# Surrogate-model predictions for real and hypothetical materials (not first-principles results)

With ML-r²SCAN, quasi-harmonic to first order, we obtain for trigonal Y$_5$Lu$_{11}$Ta$_2$Ge$_2$Bi$_2$O$_{36}$ in P312 a mean linear thermal expansion at 300 K by r2SCAN of 6.4 10⁻⁶/K. With ML-RPBE, we obtain for the (101) surface of TaFeB3 in Cmcm an adsorption energy of C by RPBE of 2.10 eV. With ML-r2SCAN, we obtain for non-crystalline Al$_{0.56}$B$_{0.44}$O$_{1.186}$N$_{0.209}$ (remark: a learned potential made the glass) a static dielectric constant of 6.76. With ML-r²SCAN with hybrid band edges, we obtain for amorphous Si1O1.29N0.14 on 4H-SiC (remark: a learned potential made the glass; this method failed a lab check) an electron barrier of 2.88 eV. Calculations on cubic Y$_3$Sb$_5$O$_{12}$ in I-43m with ML-r2SCAN yield an electron effective mass of 3.4 electron masses. Calculations on non-crystalline (SiO$_2$)$_{0.41}$(GeO$_2$)$_{0.38}$(SrO)$_{0.21}$ with ML-r²SCAN+rVV10 (remark: a learned potential made the glass) yield a Young's modulus of 59 GPa. With ML-r2SCAN, we obtain for triclinic KHIF$_7$ in P-1 an electron effective mass of 6.3 electron masses. Calculations on cubic HfRu (110) on a hexagonal MoSe$_2$ (0001) substrate with ML-r²SCAN+rVV10 with HSE06 band edges (remark: this method failed a lab check) yield an electron barrier of 0.54 eV. Calculations on Hf substituting for F in cubic TlY$_3$F$_{10}$ (thallium yttrium fluoride) in Fm-3m with ML-r²SCAN with HSE06 band edges (remark: further charges may be stable) yield a transition level above valence band (0/-1) of 4.87 eV. With ML-r2SCAN, we obtain for YbS2 in P4/nmm a formation energy of -1.67 eV per atom. Calculations on Fr2PtF6 in P-3m1 with ML-r²SCAN0 yield an electronic permittivity of 2.35. With ML-r²SCAN+rVV10, we obtain for trigonal Hg$_2$Zn$_3$O$_5$ (mercury zinc oxide) in P-3m1 a formation energy of -1.06 eV per atom. With ML-r2SCAN, we obtain for IrY on amorphous SiO2 (remark: a learned potential made the glass; this method failed a lab check) an effective work function of 3.28 eV. With ML-r2SCAN, we obtain for the (100) face of tetragonal RhTaP (rhodium tantalum phosphide) in P4/nmm an adsorption energy of H by r2SCAN of -0.90 eV. Calculations on orthorhombic Zr-Rh compound Zr$_{54}$Rh$_{17}$(010) surface in Immm with ML-r2SCAN yield a surface energy of 1.86 J/m². Calculations on amorphous Ta53Hf40Si7 oxide with ML-r²SCAN+rVV10 (remark: a learned potential made the glass) yield a density of 7.87 g/cm³. Calculations on Ba2GeAs in Pmn21 with ML-r2SCAN yield a shear modulus of 18.0 GPa. With an ML model of a learned potential, we obtain for non-crystalline (SiO$_2$)$_{0.79}$(SrO)$_{0.21}$ a density of 2.72 g/cm³. Calculations on monoclinic Zr-Ti-Bi compound Zr$_2$Ti$_3$Bi$_2$ in C2/m with ML-PBEsol yield a formation energy of -0.23 eV per atom. With ML-r²SCAN+rVV10, we obtain for BaAc2Al2TiO9 in P3m1 a mean linear thermal expansion at 300 K of 8.9 ppm/K. Calculations on monoclinic Y$_2$GaHg$_2$BiO$_8$ in C2 with ML-r2SCAN yield a hole mass of 2.33 m_e. With ML-r2SCAN, we obtain for non-crystalline Si$_{0.72}$Sr$_{0.28}$O$_{1.047}$N$_{0.449}$ (remark: a learned potential made the glass) a formation energy of -2.44 eV/atom. Calculations on La4NbSb3Te16 in P63 with ML-r²SCAN+rVV10 yield a shear modulus of 15.2 GPa. Calculations on orthorhombic Li$_3$Y$_8$Os$_3$O$_{21}$ (lithium yttrium osmium oxide) in Pbca with ML-r2SCAN yield a shear modulus of 69 GPa.